Surrogate-model predictions

Formula	Space group	System	Theory	Remark	Result
4H-SiC	P63mc	P on Si's site next to interstitial Be	ML-estimated HSE06	shallow levels aren't counted	(3+/+) charge transition level above the VBM 1.29 eV
o-hafnium(IV) oxide	Pca2₁	Ti at the Hf position neighboring As at the Hf position	estimated HSE06	shallow levels aren't counted	(2−/4−) charge transition level above the VBM 4.95 eV
gallium mononitride	-	interstitial Li neighboring O at the N position	ML-estimated HSE06	shallow levels aren't counted	(2+/0) charge transition level above the VBM 3.09 eV
monoclinic hafnium zirconate	Pc	P at the Hf position neighboring Mg at the Hf position, ordered alloy	ML-predicted HSE06	shallow levels aren't counted	(−/3−) charge transition level above the VBM 4.54 eV